Output of a DFT surrogate.

| crystal | method | remark | electron barrier from the first layer into the second [eV] |
|---|---|---|---|
| In0.1875Al0.375Ga0.4375As/InAs heterojunction grown on InP(001) | ML-HSE06+SOC | this method failed a lab check | -0.67 |